Crystal; Symmetry; Theory; Remark; Result
Tl2AgSbCl6; #87; ML-r²SCAN+rVV10; -; mean electron effective mass 0.51 m_e
K2ZrN2; #72; ML-DFT-r2SCAN; without LO-TO splitting; highest zone-center phonon frequency 713 cm-1